Values estimated by a neural network (not first-principles results):

compound & symmetry & system & theory & remark & result \\
\hline
interface of Ge1−xSnx (x = 0.0625) with Si, coherently strained to (110)-oriented Si0.3125Ge0.6875 & - & - & ML-HSE06 with spin–orbit coupling & this method failed a lab check & ΔEc (Si relative to Ge0.9375Sn0.0625) -0.31 eV \\
YCuOSe & P4/nmm & Ti on Y's site & ML-r2SCAN with HSE06 band edges & further charges may be stable & trap level Et − Ev (+1/0) 1.17 eV \\